Machine-learning estimates, not calculations

| compound | functional | remark | interface separation energy [J m⁻²] |
|---|---|---|---|
| Pnnm NiSb2(010) on F-43m ScPtSb(100) | ML-predicted r²SCAN+rVV10 | this method failed a lab check: work of separation | 1.35 |